Estimated by a model fitted to DFT

| crystal | theory | remark | work of separation W_sep [J/m^2] |
|---|---|---|---|
| ScPd3 (110) (Pm-3m)/LaCuO3 (01-12) (R-3c) | ML-predicted r2SCAN+rVV10 | - | 4.44 |
| Ti6Ge5 (110) (Ibam)/Fe3C (010) (Pnma) | ML-predicted r2SCAN+rVV10 | - | 4.06 |
| TmMg (110) (Pm-3m)/Zr2Se (100) (Pnnm) | ML-predicted r2SCAN+rVV10 | - | 1.96 |
| NbGa3 (001) (I4/mmm)/Sr2Si (001) (Pnma) | ML-predicted r2SCAN+rVV10 | this method failed a lab check: work of separation | 1.5 |
| Re (0001) bonded to Y-terminated YB2 (11−21) | ML-predicted r2SCAN+rVV10 | this method has passed no lab check, and failed one on pairs that react | 2.57 |
| Tl (0001) bonded to SrMoO4 (112) | ML-predicted r2SCAN+rVV10 | this method failed a lab check: a work of adhesion's change between two substrates | 0.47 |
| LaH2 (111) (Fm-3m)/PtTe2 (0001) (P-3m1) | ML-predicted r2SCAN+rVV10 | - | 1.8 |
| Ca4Sb2O (001) (I4/mmm)/CdAs2O6 (10-10) (P-31m) | ML-predicted r2SCAN+rVV10 | - | 1.43 |
| Mo(110) on Si-ended W5Si3(110) (W5Si3 structure) | ML-predicted r2SCAN+rVV10 | this method has passed no lab check, and failed one on pairs that react | 3.96 |
| P63/mmc Cd(10-10) on Cmcm CaTi2O4(001) | ML-predicted r2SCAN+rVV10 | - | 1.18 |
| Be (0001) (P6_3/mmc)/MgCN2 (01-12) (R-3m) | ML-predicted r2SCAN+rVV10 | this method failed a lab check: work of separation | 0.48 |
| CoB (001) (Pnma)/W (111) (Pm-3n) | ML-predicted r2SCAN+rVV10 | - | 5.58 |
| KInTe2 (110) (I4/mcm)/MgBe2N2 (10-11) (P-3m1) | ML-predicted r2SCAN+rVV10 | - | 0.37 |
| I4/mmm ZrAl3(001) on F-43m GaSb(100) | ML-predicted r2SCAN+rVV10 | this method failed a lab check: work of separation | 1.62 |
| P6/mmm ZrB2(0001) on P-3m1 Tm2O2S(0001) | ML-predicted r2SCAN+rVV10 | this method failed a lab check: work of separation | 2.82 |
| ScNiBi (110) (F-43m)/CaTiO3 (001) (Pnma) | ML-predicted r2SCAN+rVV10 | - | 1.07 |